Calculated results with some random noise added

| Formula | Space group | System | Functional | Ε(+2/-2) measured down from the conduction band edge [eV] |
|---|---|---|---|---|
| HfO2 | Pca21 | C_O-Ti_Hf pair | approximate HSE06 | 2.46 |